Estimates for ideal, clean interfaces

- Ibam Ti6Ge5(010) on a P-3m1 lanthanum oxysulfide (01-11) substrate: surrogate r2SCAN+rVV10 (remark: this method failed a lab check: work of separation) W_sep 1.05 J m-2
- Cmcm chromium monoboride (111) on a C2/m indium germanate (110) substrate: surrogate r2SCAN+rVV10 (remark: this method failed a lab check: work of separation) W_sep 1.55 J m-2